Machine-learning estimates, not calculations

{"formula": "Fd-3m HfW2(100) on Cmc21 Bi2GeO5(110)", "xc": "ML-estimated r²SCAN+rVV10", "remark": "this method failed a lab check: work of separation", "work of separation [J/m²]": 3.5}
{"formula": "Pm-3m LuMg (110) with a Fm-3m ScB12 (110) overlayer", "xc": "ML-estimated r²SCAN+rVV10", "work of separation [J/m²]": 4.5}
{"formula": "Nb (110) on a Sr2TiO4 (001) substrate", "xc": "ML-estimated r²SCAN+rVV10", "remark": "this method failed a lab check: a work of adhesion's change between two substrates", "work of separation [J/m²]": 1.4}
{"formula": "P-3m1 SiTe2 (0001) with a Pm-3m TmTl (110) overlayer", "xc": "ML-estimated r²SCAN+rVV10", "work of separation [J/m²]": 1.6}
{"formula": "Pm-3m AuZn(100) on Fm-3m PbTe(100)", "xc": "ML-estimated r²SCAN+rVV10", "remark": "this method failed a lab check: work of separation", "work of separation [J/m²]": 1.1}
{"formula": "Ti(0001) on Zr-ended Zr2SnC(0001) (211 MAX structure)", "xc": "ML-estimated r²SCAN+rVV10", "remark": "this method has passed no lab check, and failed one on pairs that react", "work of separation [J/m²]": 3.9}
{"formula": "P42/mnm MgF2 (101) with a Pnma LaFeO3 (110) overlayer", "xc": "ML-estimated r²SCAN+rVV10", "work of separation [J/m²]": 1.1}
{"formula": "Fm-3m CeO2 (110) with a Fm-3m LiF (100) overlayer", "xc": "ML-estimated r²SCAN+rVV10", "work of separation [J/m²]": 0.6}
{"formula": "Fm-3m SrTe (100) with an I41/amd Sn (110) overlayer", "xc": "ML-estimated r²SCAN+rVV10", "remark": "this method failed a lab check: work of separation", "work of separation [J/m²]": 0.5}
{"formula": "C2/m Al2O3(100) on Fm-3m BaO(100)", "xc": "ML-estimated r²SCAN+rVV10", "work of separation [J/m²]": 0.9}
{"formula": "Fm-3m PbSe (100) with a Fm-3m Ca (100) overlayer", "xc": "ML-estimated r²SCAN+rVV10", "remark": "this method failed a lab check: work of separation", "work of separation [J/m²]": 1.4}
{"formula": "Pnma NaMgF3 (010) with a F-43m ZnS (100) overlayer", "xc": "ML-estimated r²SCAN+rVV10", "work of separation [J/m²]": 0.8}
{"formula": "Fm-3m NbC(100) on P21/m Ir4Si5(001)", "xc": "ML-estimated r²SCAN+rVV10", "work of separation [J/m²]": 2.5}
{"formula": "P42/mnm RuO2 (101) with a P-3m1 Ti2O (01-11) overlayer", "xc": "ML-estimated r²SCAN+rVV10", "work of separation [J/m²]": 4.6}
{"formula": "P-3m1 SrZn2As2 (0001) with a Fm-3m Pd (111) overlayer", "xc": "ML-estimated r²SCAN+rVV10", "remark": "this method failed a lab check: work of separation", "work of separation [J/m²]": 2.3}
{"formula": "TiAl (101) on a Ni2Si (210) substrate", "xc": "ML-estimated r²SCAN+rVV10", "remark": "this method has passed no lab check, and failed one on pairs that react", "work of separation [J/m²]": 3.7}